Machine-learning estimates, not calculations

## α-Al2O3, Mn on Al's site next to Si on O's site
ML-predicted HSE06 results
complex binding energy, Mn_Al(0) + Si_O(+2) → Mn_Al–Si_O(+2): 2.52 eV

## Si-I, Pd replacing a Si atom paired with Sn replacing a Si atom
ML-estimated HSE06 results
binding energy (positive if they attract) (Pd_Si(0) + Sn_Si(0) → Pd_Si–Sn_Si(0)): 0.24 eV

## monoclinic HfO2, interstitial Be next to interstitial H
surrogate HSE06 results
binding energy for Be_i(0) + H_i(-1) → Be_i–H_i(-1): 0.37 eV

## 4H-SiC (P63mc), Cl_i-O_i complex
ML-estimated HSE06 results
binding energy of the complex formed via Cl_i(-1) + O_i(0) → Cl_i–O_i(-1): 1.75 eV

## wurtzite AlN, Ca atom occupying an Al site paired with substitutional Sc on the Al sublattice
ML-predicted HSE06 results
equilibrium binding energy at mid-gap: -0.04 eV

## hexagonal La2O3, vacancy left by a missing La atom immediately neighbouring the Mn interstitial
estimated HSE06 results
binding energy (positive if they attract) (between neutral defects): 7.47 eV

## HfZrO4 (Pc), Al on Zr's site next to In on Zr's site, an ordered alloy
ML-predicted HSE06 results
equilibrium binding energy at the conduction band's bottom: 0.03 eV

## zinc-blende BAs, Ge_B-Zn_B complex
ML-HSE06 results
reaction energy gain for Ge_B(+1) + Zn_B(-1) → Ge_B–Zn_B(0): 0.35 eV